crystal  method  VBM of the film relative to the substrate [eV]
titanium dioxide (110) [P42/mnm]/cubic potassium magnesium fluoride (100)  ML-r2SCAN+rVV10 with HSE06 band edges  2.62
B1 potassium fluoride (100)/tetragonal calcium molybdate (001), coincidence cell 3  ML-r2SCAN+rVV10 with HSE06 band edges  -1.06
hexagonal indium nitride (11-20)/cubic indium phosphide (111)B  ML-r2SCAN+rVV10 with HSE06 band edges  -0.47
hexagonal aluminum nitride (10-10)/β-BeO2H2(001)  ML-r2SCAN+rVV10 with HSE06 band edges  2.33
trigonal MgBe2N2(10-11)/rhombohedral CaPdF6(01-12)  ML-r2SCAN+rVV10 with HSE06 band edges  2.87
orthorhombic zinc chloride (110)/cubic lanthanum aluminate (110)  ML-r2SCAN+rVV10 with HSE06 band edges  -0.77
tetragonal barium orthoplumbate (110)/cubic ruthenium monosilicide (100)  ML-r2SCAN+rVV10 with HSE06 band edges  -1.91
orthorhombic rubidium trisulfide (110)/monoclinic Bi2Se3O10(100)  ML-r2SCAN+rVV10 with HSE06 band edges  2.97